a-Si–As–Te–Se (19 at.% Si, 26 at.% As, 11 at.% Te and 44 at.% Se) by ML-HSE06 (remark: a learned potential made the glass) -> predicted band gap excluding tail states 2.24 eV